Approximate values from a learned model for known or invented materials (not calculations):

Calculations on amorphous Sn70Sb16W14 oxide with ML-r²SCAN+rVV10 (remark: a learned potential made the glass) yield an average bond length of 2.025 Å. With ML-r²SCAN+rVV10, we obtain for amorphous Bi72Ta28 oxide (remark: a learned potential made the glass) an average bond length of 2.215 Å. Calculations on amorphous Si81Ga19 oxynitride with 20% N with ML-r²SCAN+rVV10 (remark: a learned potential made the glass) yield an average bond length of 1.692 Å. Calculations on amorphous Al64Ni36 oxide with ML-r²SCAN+rVV10 (remark: a learned potential made the glass) yield an average bond length of 1.877 Å. Calculations on amorphous 46Nb2O5–54SiO2 (mol%) with ML-r²SCAN+rVV10 (remark: a learned potential made the glass) yield an average bond length of 1.836 Å. Calculations on a-Sb41Fe18S41 with ML-r²SCAN+rVV10 (remark: a learned potential made the glass) yield an average bond length of 2.537 Å. With ML-r²SCAN+rVV10, we obtain for amorphous 57TiO2–29HfO2–14SiO2 (mol%) (remark: a learned potential made the glass) an average bond length of 1.961 Å. With ML-r²SCAN+rVV10, we obtain for amorphous Si80Al20 oxynitride with 5% N (remark: a learned potential made the glass) an average bond length of 1.652 Å. With ML-r²SCAN+rVV10, we obtain for amorphous 56.2SnO2–12.5Al2O3–12.5Ga2O3–18.7GeO2 (mol%) (remark: a learned potential made the glass) an average bond length of 1.960 Å. With ML-r²SCAN, we obtain for Ni60Al21Nb11W8 metallic glass (remark: a learned potential made the glass) an average bond length of 2.603 Å. Calculations on a-Sb19Si9Te62S10 with ML-r²SCAN+rVV10 (remark: a learned potential made the glass) yield an average bond length of 2.718 Å. With ML-r²SCAN+rVV10, we obtain for amorphous Te16S56In28 (remark: a learned potential made the glass) an average bond length of 2.574 Å. Calculations on amorphous Sb12Se82S6 with ML-r²SCAN+rVV10 (remark: a learned potential made the glass) yield an average bond length of 2.443 Å. Calculations on Zr63Cu37 metallic glass with ML-r²SCAN (remark: a learned potential made the glass) yield an average bond length of 2.999 Å. With ML-r²SCAN+rVV10, we obtain for a-Si19Ge13Te64Se4 (remark: a learned potential made the glass) an average bond length of 2.581 Å. Calculations on a-Ge0.81Ba0.19O1.479N0.221 with ML-r²SCAN+rVV10 (remark: a learned potential made the glass) yield an average bond length of 2.118 Å. Calculations on amorphous 61.1BaO–19.8Nb2O5–19.2SiO2 (mol%) with ML-r²SCAN+rVV10 (remark: a learned potential made the glass) yield an average bond length of 2.431 Å. With ML-r²SCAN+rVV10, we obtain for a-Si64C36 (density 2.467 g/cm³) (remark: a learned potential made the glass) an average bond length of 2.054 Å. With ML-r²SCAN, we obtain for Zr47Ni33Co16La4 metallic glass (remark: a learned potential made the glass) an average bond length of 2.902 Å. With ML-r²SCAN+rVV10, we obtain for amorphous Al44Hf31Ti25 oxide (remark: a learned potential made the glass) an average bond length of 1.956 Å. Calculations on amorphous Fe72Si15Hf13 with ML-r²SCAN (remark: a learned potential made the glass) yield an average bond length of 2.650 Å. Calculations on amorphous 41.3GeO2–27.5SnO2–25.4ZnO–5.8Ga2O3 (mol%) with ML-r²SCAN+rVV10 (remark: a learned potential made the glass) yield an average bond length of 1.936 Å. Calculations on amorphous 60.1SiO2–30.6ZrO2–9.3Al2O3 (mol%) with ML-r²SCAN+rVV10 (remark: a learned potential made the glass) yield an average bond length of 1.816 Å. With ML-r²SCAN+rVV10, we obtain for a-Al78H22 (density 1.707 g/cm³) (remark: a learned potential made the glass) an average bond length of 2.377 Å.